Predictions of a model fitted to DFT (not calculations):

When MgSrAsI [No. 1] is calculated with ML-r²SCAN+rVV10, the average electron effective mass is 0.44 m_e.
When Ba3KCsTeO11 [No. 14] is calculated with ML-r2SCAN meta-GGA, the average electron effective mass is 1.05 m_e.
We ran ML-r²SCAN+U on Li2Ti3CuSnO10 [P-1] and found that its average electron effective mass is 10.1 m_e.
We ran ML-r2SCAN meta-GGA on Cs4ScGaAg2F12 [P63/mmc] and found that its average electron effective mass is 0.62 m_e.
When GaMnAsSe4 [No. 146] is calculated with ML-r²SCAN+rVV10, the average electron effective mass is 0.69 m_e.
When NbCl2F2 [Immm] is calculated with ML-r²SCAN+rVV10, the average electron effective mass is 4.2 m_e.
When Ag3Cs2KP2 [No. 166] is calculated with ML-r2SCAN meta-GGA, the average electron effective mass is 0.35 m_e.
When Ag2RhV2S6 [P-1] is calculated with ML-r2SCAN meta-GGA, the average electron effective mass is 4.1 m_e.
When ZrY2Rb2S6 [No. 12] is calculated with ML-r²SCAN+rVV10, the average electron effective mass is 0.79 m_e.
We ran ML-r²SCAN+rVV10 on Zr8Cu16Te7Se16S [C2/c] and found that its average electron effective mass is 1.12 m_e.
When Na3In3HfS8 [R-3m] is calculated with ML-r²SCAN, over all directions, the average electron effective mass is 0.52 m_e.
We ran ML-r2SCAN meta-GGA on BeK2SiS4 [No. 13] and found that its average electron effective mass is 0.93 m_e.